Machine-learning estimates, not calculations

Formula; Theory; Remark; Reversible work per unit area to separate the interface into two free surfaces [J/m^2]
NaCl (110) (rock salt type)/Ru (0001) interface; ML-r2SCAN+rVV10; this method failed a lab check: a work of adhesion's change between two substrates; 0.66